Surrogate-model predictions

estimated r²SCAN+rVV10 run on CuBSe2(101) covered by VRh3(110) (remark: this method failed a lab check: work of separation) finished: interfacial work of separation = 2.7 J m⁻²
estimated r²SCAN+rVV10 run on Fm-3m TbTe(100) on Pm-3m LaPb3(100) finished: interfacial work of separation = 0.94 J m⁻²
estimated r²SCAN+rVV10 run on P21/m Nb2Se3(10-1) on R-3m AgInO2(01-12) (remark: this method failed a lab check: work of separation) finished: interfacial work of separation = 0.75 J m⁻²
estimated r²SCAN+rVV10 run on Ag(111) on LiF(001) (rock salt structure) (remark: this method failed a lab check: a work of adhesion's change between two substrates) finished: interfacial work of separation = 0.36 J m⁻²
estimated r²SCAN+rVV10 run on Sr(10-11) covered by Na(100) finished: interfacial work of separation = 0.58 J m⁻²
estimated r²SCAN+rVV10 run on P6/mmm ScB2(0001) on I4/mmm NbGa3(112) finished: interfacial work of separation = 4.07 J m⁻²
estimated r²SCAN+rVV10 run on Bi2O2Se(112) covered by ZnSe(110) finished: interfacial work of separation = 0.51 J m⁻²
estimated r²SCAN+rVV10 run on FePt(001) covered by Ti3SiC2(10-12) finished: interfacial work of separation = 4.06 J m⁻²
estimated r²SCAN+rVV10 run on hexagonal Si3N4(0001) covered by RbLaO2(0001) finished: interfacial work of separation = 0.93 J m⁻²
estimated r²SCAN+rVV10 run on BiPO4(10-10) covered by Re(0001) (remark: this method failed a lab check: work of separation) finished: interfacial work of separation = 1.11 J m⁻²
estimated r²SCAN+rVV10 run on ScPtSb(110) covered by hexagonal BN(0001) finished: interfacial work of separation = 0.36 J m⁻²
estimated r²SCAN+rVV10 run on WC(10-10) covered by TaIr3(110) finished: interfacial work of separation = 5.29 J m⁻²
estimated r²SCAN+rVV10 run on La(111) on a Ta-terminated TaN(0001) (ε-TaN structure) substrate (remark: this method has passed no lab check, and failed one on pairs that react) finished: interfacial work of separation = 3.53 J m⁻²
estimated r²SCAN+rVV10 run on V3Si(100) covered by Nb3Au(100) finished: interfacial work of separation = 4.3 J m⁻²
estimated r²SCAN+rVV10 run on BaO(100) covered by ZrRu(100) (remark: this method failed a lab check: work of separation) finished: interfacial work of separation = 1.31 J m⁻²
estimated r²SCAN+rVV10 run on P63/mmc Ti2GaC(0001) on Cmcm BaZnOS(011) (remark: this method failed a lab check: work of separation) finished: interfacial work of separation = 1.85 J m⁻²
estimated r²SCAN+rVV10 run on hexagonal Si3N4(10-10) covered by Ba3Nb2O8(0001) finished: interfacial work of separation = 1.76 J m⁻²
estimated r²SCAN+rVV10 run on Cu2CdSiS4(110) covered by WSi2(001) (remark: this method failed a lab check: work of separation) finished: interfacial work of separation = 1.16 J m⁻²
estimated r²SCAN+rVV10 run on F-43m ZnTe(111)B on P-421m BaSe3(100) finished: interfacial work of separation = 0.49 J m⁻²
estimated r²SCAN+rVV10 run on CeO2(110) covered by BaTe(100) finished: interfacial work of separation = 0.59 J m⁻²
estimated r²SCAN+rVV10 run on KAgO(101) covered by PrMg(111) (remark: this method failed a lab check: work of separation) finished: interfacial work of separation = 1.26 J m⁻²
estimated r²SCAN+rVV10 run on PtSn(10-11) covered by CuAl(11-2) finished: interfacial work of separation = 3.12 J m⁻²
estimated r²SCAN+rVV10 run on Al3Sc(111) on TiAl-ended Ti3AlC(001) (antiperovskite structure) (remark: this method has passed no lab check, and failed one on pairs that react) finished: interfacial work of separation = 2.53 J m⁻²
estimated r²SCAN+rVV10 run on Ce(111) on a Si3N4(10−10) (β-silicon nitride structure) substrate (remark: this method failed its lab check) finished: interfacial work of separation = 2.5 J m⁻²